A fitted model's guesses for known or invented materials (not first-principles results):

HfCr9IrAu15 [C2/c]; ML-r²SCAN; orientation-averaged linear expansion coefficient α(300 K) 13.7 10⁻⁶/K
WCo3 [P63/mmc]; ML-r²SCAN; orientation-averaged linear expansion coefficient α(300 K) 8.7 10⁻⁶/K
La2Rh2Ga [Cmce]; ML-r2SCAN, quasi-harmonic to first order; r2SCAN-calculated average linear thermal expansivity at T = 300 K 12.4 10⁻⁶/K
Co14Sn10B7 [P2/m]; ML-r²SCAN; orientation-averaged linear expansion coefficient α(300 K) 11.3 10⁻⁶/K
Sn7As6Te [R-3]; ML-r2SCAN, quasi-harmonic to first order; r2SCAN-calculated average linear thermal expansivity at T = 300 K 15.9 10⁻⁶/K
MgVP4O12 [C2/c]; ML-r2SCAN+U; orientation-averaged linear expansion coefficient α(300 K) 7.7 10⁻⁶/K
CuAuSe [Pnma]; ML-r²SCAN; orientation-averaged linear expansion coefficient α(300 K) 14.4 10⁻⁶/K
Th3PoO8 [Cm]; ML-r2SCAN, quasi-harmonic to first order; r2SCAN-calculated average linear thermal expansivity at T = 300 K 8.3 10⁻⁶/K
Co2Ir [Cmcm]; ML-r2SCAN, quasi-harmonic to first order; r2SCAN-calculated average linear thermal expansivity at T = 300 K 9.7 10⁻⁶/K
M-fergusonite terbium niobate; ML-r2SCAN, quasi-harmonic to first order; r2SCAN-calculated average linear thermal expansivity at T = 300 K 10.0 10⁻⁶/K
ZnIn2GeAs4 [I-42m]; ML-r2SCAN+rVV10, quasi-harmonic to first order; r2SCAN-calculated average linear thermal expansivity at T = 300 K 6.2 10⁻⁶/K
Ta7V14InB15 [Fmm2]; ML-r2SCAN, quasi-harmonic to first order; r2SCAN-calculated average linear thermal expansivity at T = 300 K 5.9 10⁻⁶/K
Rb10O [P4/mmm]; ML-r²SCAN; orientation-averaged linear expansion coefficient α(300 K) 29.7 10⁻⁶/K
HfZr2Mn33B3 [C2/m]; ML-r²SCAN; orientation-averaged linear expansion coefficient α(300 K) 13.6 10⁻⁶/K
La3InFe2Ni3 [I4mm]; ML-r2SCAN, quasi-harmonic to first order; r2SCAN-calculated average linear thermal expansivity at T = 300 K 13.3 10⁻⁶/K
SmScO3 (samarium scandate) [Ibca]; ML-r2SCAN, quasi-harmonic to first order; r2SCAN-calculated average linear thermal expansivity at T = 300 K 7.7 10⁻⁶/K
Al6Ge3PO19 [C2]; ML-r²SCAN; orientation-averaged linear expansion coefficient α(300 K) 3.2 10⁻⁶/K
CoVO4 [I41/amd]; ML-r²SCAN; orientation-averaged linear expansion coefficient α(300 K) 5.8 10⁻⁶/K
Fe13H2 [P312]; ML-r²SCAN; orientation-averaged linear expansion coefficient α(300 K) 11.9 10⁻⁶/K
MnTiO3 [R-3]; ML-r²SCAN; orientation-averaged linear expansion coefficient α(300 K) 8.5 10⁻⁶/K
MnFe15 [Pm-3m]; ML-r²SCAN; orientation-averaged linear expansion coefficient α(300 K) 12.2 10⁻⁶/K
NbNiRu [Pnma]; ML-r2SCAN, quasi-harmonic to first order; r2SCAN-calculated average linear thermal expansivity at T = 300 K 8.0 10⁻⁶/K
Cu2HgSnS4 [I-42m]; ML-r²SCAN; orientation-averaged linear expansion coefficient α(300 K) 9.8 10⁻⁶/K
Fe4Re6GeB8 [P-1]; ML-r2SCAN, quasi-harmonic to first order; r2SCAN-calculated average linear thermal expansivity at T = 300 K 6.4 10⁻⁶/K